technetium in nickel at 900 K / ML-r2SCAN meta-GGA / grain boundary segregation free energy: -0.22 eV